Predictions of a model fitted to DFT for known or invented materials (not first-principles results)

At the ML-r2SCAN meta-GGA level, FeSb₂Sc [#129] shows a reflectance at the local minimum of the reflection spectrum of 46.9 %.

At the ML-r2SCAN meta-GGA level, GeNi2Pt [P4/mmm] shows a reflectance at the local minimum of the reflection spectrum of 58.2 %.

According to ML-r2SCAN meta-GGA, Rh₆YZn₅ [#65] has a reflectance at the local minimum of the reflection spectrum of 47.2 %.

At the ML-r2SCAN+rVV10 level, PSiZn [#8] shows a reflectance at the local minimum of the reflection spectrum of 32.6 %.

At the ML-r2SCAN meta-GGA level, Cu₇Rb₃ [#65] shows a reflectance at the local minimum of the reflection spectrum of 43.3 %.

At the ML-r2SCAN meta-GGA level, CoS₆Sc₂Sr [#12] shows a reflectance at the local minimum of the reflection spectrum of 23.5 %.

At the ML-r2SCAN meta-GGA level, FeOs₂Sc [#152] shows a reflectance at the local minimum of the reflection spectrum of 55.2 %.

According to ML-r2SCAN meta-GGA, HfIn₂Pd₄Ti [#123] has a reflectance at the local minimum of the reflection spectrum of 38.2 %.

According to ML-r2SCAN+rVV10, AuGeTe [#12] has a reflectance at the local minimum of the reflection spectrum of 46.1 %.

At the ML-r2SCAN meta-GGA level, Cu₃ScTi₂W₂ [#28] shows a reflectance at the local minimum of the reflection spectrum of 49.7 %.

According to ML-r2SCAN meta-GGA, ScAu2Pd9 [P4/mmm] has a reflectance at the local minimum of the reflection spectrum of 53.1 %.

According to ML-r2SCAN meta-GGA, CuGeHfPd [#119] has a reflectance at the local minimum of the reflection spectrum of 46.4 %.

According to ML-r2SCAN+rVV10, Dy4Ir7Ge6 [Im-3m] has a reflectance at the local minimum of the reflection spectrum of 45.5 %.

According to ML-r2SCAN meta-GGA, SrNiRuB2 [I-4m2] has a reflectance at the local minimum of the reflection spectrum of 33.5 %.

According to ML-r2SCAN meta-GGA, GaMg₂Ni [#194] has a reflectance at the local minimum of the reflection spectrum of 49.9 %.

At the ML-r2SCAN meta-GGA level, Ac₇Cd₈Sr [#221] shows a reflectance at the local minimum of the reflection spectrum of 56.4 %.

At the ML-r2SCAN meta-GGA level, Ni₂SrZn₆ [#123] shows a reflectance at the local minimum of the reflection spectrum of 58.8 %.

According to ML-r2SCAN meta-GGA, O₁₄P₃Y₁₆ [#139] has a reflectance at the local minimum of the reflection spectrum of 9.5 %.

At the ML-r2SCAN meta-GGA level, Li4InGeC2 [P-6m2] shows a reflectance at the local minimum of the reflection spectrum of 32.5 %.

According to ML-r2SCAN meta-GGA, Hf4Al4PdRh7 [R-3m] has a reflectance at the local minimum of the reflection spectrum of 38.5 %.

According to ML-r2SCAN meta-GGA, La₅Ru₂Te [#140] has a reflectance at the local minimum of the reflection spectrum of 49.3 %.

At the ML-r2SCAN meta-GGA level, AlCa₄Mg₂Rh₃Si₂ [#225] shows a reflectance at the local minimum of the reflection spectrum of 43.6 %.

According to ML-r2SCAN meta-GGA, In₄MnRuSr₂ [#38] has a reflectance at the local minimum of the reflection spectrum of 47.4 %.

At the ML-r2SCAN meta-GGA level, Al₂Ga₄HfMg [#187] shows a reflectance at the local minimum of the reflection spectrum of 64.8 %.